Estimated by a model fitted to DFT

When the C_Si-Cd_Si complex in quartz (SiO2) (P3221) is calculated with ML-estimated HSE06, the binding energy in the neutral charge state is 1.51 eV.

We ran surrogate HSE06 on B substituting for Hf adjacent to substitutional P on the O site in monoclinic HfO2 and found that its pair binding energy at total charge +2 is 4.16 eV.

When B on Si's site next to Se on C's site in 3C-SiC is calculated with ML-predicted HSE06, the neutral complex dissociation energy is 3.94 eV.

We ran surrogate HSE06 on F in place of one N atom next to interstitial Na in hexagonal GaN and found that its binding energy in the neutral charge state is 0.44 eV.

When a defect pair of Ti at a substitutional site and vanadium in an interstitial position in diamond cubic silicon is calculated with ML-predicted HSE06, the complex binding energy (energy cost of separating the pair) for (Ti_Si–vanadiumᵢ)[0] from Ti_Si[0] + vanadiumᵢ[0] is 0.44 eV.